Estimated by a model fitted to DFT

Formula & Functional & Remark & Result \\
\hline
Pnma Fe3C(110) on Pm-3m NdHg(111) & ML-predicted r2SCAN+rVV10 & - & work of separation per unit area 2.75 J m-2 \\
tetragonal In(001) grown on cubic V3Ge(100) & ML-predicted r2SCAN+rVV10 & - & work of separation per unit area 2.41 J m-2 \\
cubic Co(110) grown on cubic SrHg(100) & ML-predicted r2SCAN+rVV10 & - & work of separation per unit area 2.13 J m-2 \\
cubic Nb3Ge(111) grown on rhombohedral InSe(0001) & ML-predicted r2SCAN+rVV10 & this method failed a lab check: work of separation & work of separation per unit area 2.02 J m-2 \\
cubic TiIr3(100) grown on cubic MgAl2O4(100) & ML-predicted r2SCAN+rVV10 & this method failed a lab check: work of separation & work of separation per unit area 3.11 J m-2 \\
C2/m Ga4GeO8(001) on R3m InSe(0001) & ML-predicted r2SCAN+rVV10 & - & work of separation per unit area 0.29 J m-2 \\
cubic Ir(110) grown on tetragonal BaTiO3(100) & ML-predicted r2SCAN+rVV10 & this method failed a lab check: work of separation & work of separation per unit area 2.23 J m-2 \\
MnP-structured PtSi(111)/AgMg(110) interface & ML-predicted r2SCAN+rVV10 & this method has passed no lab check, and failed one on pairs that react & interface separation energy 2.32 J m-2 \\
tetragonal CuAlTe2(110) grown on rhombohedral RbNdS2(10-14) & ML-predicted r2SCAN+rVV10 & - & work of separation per unit area 0.45 J m-2 \\
cubic CoSi2(111) grown on orthorhombic Ag3PS4(010) & ML-predicted r2SCAN+rVV10 & this method failed a lab check: work of separation & work of separation per unit area 1.21 J m-2 \\
Fm-3m TiN(100) on Pm-3m FeRh(100) & ML-predicted r2SCAN+rVV10 & - & work of separation per unit area 3.99 J m-2 \\
cubic TaIr3(111) grown on cubic PrMg(110) & ML-predicted r2SCAN+rVV10 & - & work of separation per unit area 3.49 J m-2 \\
cubic Ti2C(111) grown on cubic TiTc(100) & ML-predicted r2SCAN+rVV10 & - & work of separation per unit area 5.2 J m-2 \\
hexagonal C(0001) grown on tetragonal AuI(001) & ML-predicted r2SCAN+rVV10 & this method failed a lab check: work of separation & work of separation per unit area 0.27 J m-2 \\
tetragonal Ti5Te4(110) grown on cubic GaSb(110) & ML-predicted r2SCAN+rVV10 & this method failed a lab check: work of separation & work of separation per unit area 0.41 J m-2 \\
hexagonal MgMoN2(0001) grown on rhombohedral CuRhO2(11-20) & ML-predicted r2SCAN+rVV10 & - & work of separation per unit area 2.69 J m-2 \\